TiGaRhO6 in Amm2 was studied in ML-r2SCAN+U, where its square root of the mean-square Fermi velocity equals 1.3 ×10⁵ m/s.

Within ML-r2SCAN, Rh4IrYP in #123 is found to have a square root of the mean-square Fermi velocity of 4.1 ×10⁵ m/s.

Within ML-r2SCAN, SnPd9Zr2 in #123 is found to have a square root of the mean-square Fermi velocity of 4.4 ×10⁵ m/s.

Within ML-r2SCAN, Pt4Hf7Sr3 in #12 is found to have a square root of the mean-square Fermi velocity of 2.6 ×10⁵ m/s.

PtRh2Ca8 in #8 was studied in ML-r2SCAN, where its square root of the mean-square Fermi velocity equals 3.6 ×10⁵ m/s.

Within ML-r2SCAN, Ga2NiGe6Pd18Rh9 in P63/mmc is found to have a square root of the mean-square Fermi velocity of 2.4 ×10⁵ m/s.

Within ML-r2SCAN, YAuAs2 in P4/nmm is found to have a square root of the mean-square Fermi velocity of 10 ×10⁵ m/s.

Ga3Rh4Te5 in #146 was studied in ML-r2SCAN, where its square root of the mean-square Fermi velocity equals 3.0 ×10⁵ m/s.

ordered Hf3In0.75Ga0.25 in #123 was studied in ML-r2SCAN, where its square root of the mean-square Fermi velocity equals 3.5 ×10⁵ m/s.

TaNb12Pt3 in Pmmm was studied in ML-r2SCAN, where its square root of the mean-square Fermi velocity equals 1.9 ×10⁵ m/s.

Rh9Zr2Y3Se14S in #65 was studied in ML-r2SCAN+rVV10, where its square root of the mean-square Fermi velocity equals 2.6 ×10⁵ m/s.

Within ML-r2SCAN, SnPd5La2 in #107 is found to have a square root of the mean-square Fermi velocity of 3.5 ×10⁵ m/s.

Within ML-r2SCAN, Cu4Au3Hf2 in #12 is found to have a square root of the mean-square Fermi velocity of 5.1 ×10⁵ m/s.

Within ML-r2SCAN, Sr4Ag3Cd in Pmm2 is found to have a square root of the mean-square Fermi velocity of 5.3 ×10⁵ m/s.

AuRu2 in #139 was studied in ML-r2SCAN, where its square root of the mean-square Fermi velocity equals 5.7 ×10⁵ m/s.

Within ML-r2SCAN, Ba2CaZrZn3Cu in P4/nmm is found to have a square root of the mean-square Fermi velocity of 3.7 ×10⁵ m/s.